We used a machine-learned model to estimate what the named method would give for every value below; these are not calculations or measurements. Some random noise has been added.

The value we adopt for the surrogate HSE06 binding energy (neutral pair relative to its separate neutral parts, positive if bound) of one vanadium atom in place of a host Al atom and the V_O defect in adjacent positions in the θ-Al2O3 lattice is about 1.2 eV.
For a defect pair in SiO2 (P3221) with interstitial Cu next to the Zn_i defect (remark: all defects neutral), we find the surrogate HSE06 defect-pair binding energy to be 0.5 eV.
With the surrogate HSE06 functional, the binding energy (separated minus paired, all defects neutral) for O at an interstitial site in the first coordination shell of one Si atom in place of a host Zr atom in Hf0.5Zr0.5O2 in hafnia's polar orthorhombic form, with Hf and Zr in alternate (001) planes works out to 0.7 eV.
The surrogate HSE06 data give the binding energy (separated minus paired, all defects neutral) for MoS2 (P63/mmc) with the O interstitial sitting right next to substitutional H on the S site as 2.4 eV.
[surrogate HSE06] The neutral-pair binding energy for Zn at a site normally held by In as a nearest neighbour of Zn at a site normally held by In in In2O3 is about 0.2 eV.
The predicted binding energy (separated minus paired, all defects neutral) for the 1NN complex of the Na interstitial with the Ge vacancy in rutile GeO2, using surrogate HSE06, is about 6.57 eV.
Applied to GaP (F-43m) with As at a site normally held by P sitting right next to the Cr_i defect (remark: all defects neutral), surrogate HSE06 gives the defect-pair binding energy as about 0.5 eV.
In the case of the Cu-on-Ga substitution adjacent to a single Te atom replacing Sb in zinc-blende GaSb, the association energy (energy released on pairing, with all species neutral) from surrogate HSE06 is 1.3 eV.
